Estimates for ideal, clean interfaces

Formula & Method & Remark & Work of separation W_sep [J m⁻²] \\
\hline
Ge2As2Te5(0001)/CaCrO4(101) stack & estimated r2SCAN+rVV10 & - & 0.31 \\
CuAlS2(110)/InAs(110) stack & estimated r2SCAN+rVV10 & - & 0.49 \\
Cmcm ZrTe5(010) on I222 Ag2BaSnS4(010) & estimated r2SCAN+rVV10 & this method failed a lab check: work of separation & 0.25 \\
GeSb2Te4(0001)/SrO(100) stack & estimated r2SCAN+rVV10 & - & 0.36 \\
Ru5Si3(100)/AlGaN2(010) [wurtzite (10-10)] stack & estimated r2SCAN+rVV10 & this method failed a lab check: work of separation & 2.75 \\
Re(0001) on Al-ended Ti2AlN(0001) (211 MAX structure) & estimated r2SCAN+rVV10 & this method has passed no lab check, and failed one on pairs that react & 3.98 \\
TaN(10-10) [P-62m]/ZrW2(110) stack & estimated r2SCAN+rVV10 & - & 4.78 \\
Fm-3m Cu(110) on P6222 CrSi2(10-10) & estimated r2SCAN+rVV10 & this method failed a lab check: work of separation & 3.72 \\
ScPd3(111)/CrSb(0001) stack & estimated r2SCAN+rVV10 & - & 1.93 \\
LaH2(111)/BaH2(001) stack & estimated r2SCAN+rVV10 & this method failed a lab check: work of separation & 0.95 \\
NbAu2(10-10)/hexagonal MoTe2(0001) stack & estimated r2SCAN+rVV10 & this method failed a lab check: work of separation & 1.42 \\
Pb(110)/BiGaO3(100) stack & estimated r2SCAN+rVV10 & this method failed a lab check: work of separation & 0.66 \\
Ru(0001) on PdSi(111) (MnP structure) & estimated r2SCAN+rVV10 & this method has passed no lab check, and failed one on pairs that react & 3.69 \\
Pm-3n Nb3Sn(110) on Pnma NdRhO3(100) & estimated r2SCAN+rVV10 & this method failed a lab check: work of separation & 5.05 \\
Ir2Si(100)/SiS2(010) stack & estimated r2SCAN+rVV10 & this method failed a lab check: work of separation & 1.36 \\
VP(10-10)/CuAl2(110) stack & estimated r2SCAN+rVV10 & - & 2.21 \\
β-Co(100)/TaB(010) stack & estimated r2SCAN+rVV10 & - & 5.06 \\
monoclinic MoO2(100)/ScCl3(0001) stack & estimated r2SCAN+rVV10 & this method failed a lab check: work of separation & 0.36 \\
PdTe(10-10)/RuS2(100) stack & estimated r2SCAN+rVV10 & this method failed a lab check: work of separation & 1.04 \\
Hf2Si(001)/Ag2F(10-10) stack & estimated r2SCAN+rVV10 & - & 3.88 \\
Hf5Si3(10-10)/HfMo2(100) stack & estimated r2SCAN+rVV10 & - & 4.42 \\
Ag(001)/Zr-terminated SrZrO3(101) (orthorhombic perovskite structure) interface & estimated r2SCAN+rVV10 & this method failed a lab check: a work of adhesion's change between two substrates & 1.05 \\
WB(112)/AuSn(10-11) stack & estimated r2SCAN+rVV10 & - & 2.03 \\
Co2MnGa(110)/Bi2Te3(0001) stack & estimated r2SCAN+rVV10 & this method failed a lab check: work of separation & 1.02 \\